AgAlTe2 in I-42d by ML-HSE06+D3 → predicted least direct gap 2.14 eV
orthorhombic As2 Ga1 In2 P1 in Pcca, No. 54 by ML-HSE06 → predicted least direct gap 0.80 eV